Estimates, from a fitted model

For each compound: ML-estimated Young's modulus [GPa]; ML-estimated Debye temperature [K]; ML-estimated enthalpy of formation [eV/atom]; ML-estimated highest zone-centre phonon frequency [cm⁻¹]
Li2BaSi0.2Ge0.8: 43.4, 257, -0.43, 377
MgNd₂Si₂ (P4/mbm): 124, 359, -0.74, 333
MnTiCN: 304, 647, -0.88, 785
HfNbWTiZrC5: 453, 621, -0.80, 706
Ti₀.₂₃₈Nb₀.₀₄₂Zr₀.₆₉V₀.₀₃C: 400, 707, -0.99, 675
vanadium digermanide: 252, 492, -0.17, 288
Fe₀.₉₅₂Si₀.₀₄₈ (Im-3m): 209, 462, -0.03, 343
ZnN₂H₆I₂ (Imma): 20.2, 190, -0.50, 2693
AlRbGe: 48.5, 231, -0.29, 349
Li₆O: 22.8, 452, -0.76, 456
BNi₄As₂: 149, 340, -0.30, 603
V₀.₀₁Nb₀.₃₂₃₄Hf₀.₀₀₆₆Rh₀.₆₆C: 276, 478, -0.12, 879
Pt₁₂Co: 202, 248, 0.01, 197
SrMn₀.₈₉Cu₀.₁₁Sb₂: 65, 222, -0.67, 197
ScTaS4: 63, 261, -1.51, 395
Al₀.₆₃Ti₀.₃₇N: 377, 869, -1.63, 716
Zn3O (Pmmn): 84, 292, -0.68, 363
La₀.₆₅Ho₂.₃₅NbO₇: 194, 435, -3.65, 851
Sr2CaCu3O7: 150, 429, -1.90, 610
TbAsSe₄: 45.6, 205, -0.91, 284
Er₀.₆₆₇Yb₀.₆₆₇Lu₀.₆₆₇Si₁.₉Ti₀.₁O₇: 193, 483, -3.53, 1061
Zr0.95Ti0.05: 95, 273, -0.07, 185
Cd0.97Mg0.03HfS3: 71, 241, -1.37, 357
BiNaTe₆P₂: 28.6, 149, -0.23, 378
VO₀.₉₀₉S₀.₁₀₁: 239, 594, -2.17, 547
Hf₃H₂N₃C₂: 226, 416, -1.03, 2017
Sc₂Y₂Ge₂N: 156, 371, -1.25, 468
Pd₀.₄Fe₂.₆C (Pnma): 193, 405, 0.02, 668
CuBSO: 120, 408, -1.18, 1181
ZnSiFe₂Sb₂ (F-43m): 144, 337, -0.15, 379
GdAs₂Pt₅: 119, 207, -0.70, 232
Gd₂Yb₂Er₂Si₆O₂₁: 177, 474, -3.53, 1057